Q: What does ML-r²SCAN+rVV10 give for Ge-Se-In glass (43 at.% Se and 5 at.% In, balance Ge) (remark: a learned potential made the glass)?
A: The modulus of elasticity in tension is 39.4 GPa.